Within ML-r²SCAN+rVV10, SnBa2S2Se2 (space group P21/m) is found to have an average sound velocity of 2.0 km s⁻¹. Within ML-DFT (r2SCAN), AgMg4Sc (space group P4/mmm) is found to have an average sound velocity of 3.2 km s⁻¹. Ba4GeN4 (space group P-1) was studied in ML-DFT (r2SCAN), where its average sound velocity equals 2.0 km s⁻¹. Within ML-DFT (r2SCAN), Sr2InN (space group Cmcm) is found to have an average sound velocity of 2.4 km s⁻¹. Au27Pt3Cu2Al8Ca3 (space group P3) was studied in ML-DFT (r2SCAN), where its average sound velocity equals 1.6 km s⁻¹. Within ML-DFT (r2SCAN), EuSc4Pt5S (space group P4/mmm) is found to have an average sound velocity of 2.2 km s⁻¹. TiScFe6 (space group Pmm2) was studied in ML-DFT (r2SCAN), where its average sound velocity equals 3.5 km s⁻¹. Within ML-DFT (r2SCAN), Ag9Cu3B4 (space group P-62c) is found to have an average sound velocity of 2.3 km s⁻¹. Pd2Y5P (space group I4/mcm) was studied in ML-DFT (r2SCAN), where its average sound velocity equals 2.3 km s⁻¹. Within ML-DFT (r2SCAN), ZnBeHg2S4 (space group I-42m) is found to have an average sound velocity of 2.4 km s⁻¹. Within ML-r²SCAN+rVV10, AlLi6Sb3 (space group P21/m) is found to have an average sound velocity of 2.9 km s⁻¹. Au2Pd3Zr2 (space group C2/m) was studied in ML-DFT (r2SCAN), where its average sound velocity equals 2.5 km s⁻¹. Sr2B2O5 (space group P212121) was studied in ML-DFT (r2SCAN), where its average sound velocity equals 3.2 km s⁻¹. Within ML-DFT (r2SCAN), Zr2Al6N (space group Fm-3m) is found to have an average sound velocity of 4.1 km s⁻¹. Pt2Fe7Cr4Hf9 (space group P-6m2) was studied in ML-DFT (r2SCAN), where its average sound velocity equals 2.7 km s⁻¹. Al23Ge6RuO48 (space group Pm) was studied in ML-DFT (r2SCAN), where its average sound velocity equals 5.4 km s⁻¹. MnSiPbS6 (space group P3) was studied in ML-r²SCAN+rVV10, where its average sound velocity equals 2.5 km s⁻¹. V2Ru3Cr2 (space group C2/m) was studied in ML-DFT (r2SCAN), where its average sound velocity equals 3.8 km s⁻¹. Within ML-r²SCAN+U, Cr3CoAs6Te2O24 (space group P1) is found to have an average sound velocity of 3.1 km s⁻¹. Within ML-DFT (r2SCAN), PdRhBa2Ge (space group P4/nmm) is found to have an average sound velocity of 1.8 km s⁻¹. Within ML-DFT (r2SCAN), Zn3IrHo (space group Pm-3m) is found to have an average sound velocity of 2.4 km s⁻¹. NbGeBi4Te6S4 (space group I41/amd) was studied in ML-r²SCAN+rVV10, where its average sound velocity equals 2.0 km s⁻¹. Within ML-r²SCAN+rVV10, Bi2Sr3As (space group P-3m1) is found to have an average sound velocity of 1.9 km s⁻¹. Ag5Ba5La2 (space group F-43m) was studied in ML-DFT (r2SCAN), where its average sound velocity equals 1.4 km s⁻¹. Mo2Cu3In2Ti (space group P2/m) was studied in ML-DFT (r2SCAN), where its average sound velocity equals 2.8 km s⁻¹. Rh10Ir2Al3Mn4Ho (space group I4/mmm) was studied in ML-DFT (r2SCAN), where its average sound velocity equals 3.3 km s⁻¹. Within ML-DFT (r2SCAN), Sn3In2Rh6P2 (space group P-62m) is found to have an average sound velocity of 2.9 km s⁻¹. Within ML-r²SCAN+U, CoGeNb2O8 (space group C2/m) is found to have an average sound velocity of 4.6 km s⁻¹. Within ML-r²SCAN+U, Rb10Na5Mn3V2O20 (space group P-1) is found to have an average sound velocity of 2.6 km s⁻¹. Within ML-DFT (r2SCAN), Sc4As2TeS (space group P2/m) is found to have an average sound velocity of 3.8 km s⁻¹. Within ML-r²SCAN+rVV10, CaSr2AsN (space group P4/mmm) is found to have an average sound velocity of 3.7 km s⁻¹. Rh2In5NbTa3Ba2 (space group P2/m) was studied in ML-DFT (r2SCAN), where its average sound velocity equals 2.2 km s⁻¹.